Rough figures, taken from calculations and perturbed at random

- monoclinic HfO2 (P21/c), La on Hf's site next to interstitial Cu: approximate HSE06 binding energy (positive if they attract) (La_Hf(-1) + Cu_i(+2) → La_Hf–Cu_i(+1)) 0.48 eV